Formula  Method  Remark  Effective work function (EWF) [eV]
crystalline NbW on amorphous HfO2  ML-r²SCAN  a learned potential made the glass; this method failed a lab check  3.86
Ru3Fe on amorphous Al2O3  ML-r²SCAN  a learned potential made the glass; this method failed a lab check  4.55
a-SiO2–BeIr interface  ML-r²SCAN  a learned potential made the glass; this method failed a lab check  4.32
a-Al2O3–W3Pb interface  ML-r²SCAN  a learned potential made the glass; this method failed a lab check  4.38
a-ZrO2–Tc3Ru interface  ML-r²SCAN  a learned potential made the glass; this method failed a lab check  4.28
a-Al2O3–largely disordered Ca3Lu interface, with 4.5 interfacial O atoms per nm²  ML-r²SCAN  a learned potential made the glass; this method failed a lab check  3.14
a-HfSiO4–largely disordered Cu3Zr interface  ML-r²SCAN  a learned potential made the glass; this method failed a lab check  3.99
a-SiO2–GaSi3 interface  ML-r²SCAN  a learned potential made the glass; this method failed a lab check  4.12
a-ZrO2–Cd interface  ML-r²SCAN  a learned potential made the glass; this method failed a lab check  3.86
Y3Au on amorphous SiO2  ML-r²SCAN  a learned potential made the glass; this method failed a lab check  3.23
a-ZrO2–crystalline TaVN2 interface  ML-r²SCAN  a learned potential made the glass; this method failed a lab check  3.65
a-Al2O3–W3Sr interface, with 4.5 interfacial O atoms per nm²  ML-r²SCAN  a learned potential made the glass; this method failed a lab check  3.22
SiRu on amorphous Al2O3  ML-r²SCAN  a learned potential made the glass; this method failed a lab check  4.29
a-HfO2–largely disordered Ti3Ga interface, with 4.5 interfacial O atoms per nm²  ML-r²SCAN  a learned potential made the glass; this method failed a lab check  3.73
a-HfO2–largely disordered CdHf interface, with 4.5 interfacial O atoms per nm²  ML-r²SCAN  a learned potential made the glass; this method failed a lab check  3.59
crystalline NbAlC2 on amorphous HfO2 with 4.5 O/nm² between them  ML-r²SCAN  a learned potential made the glass; this method failed a lab check  3.81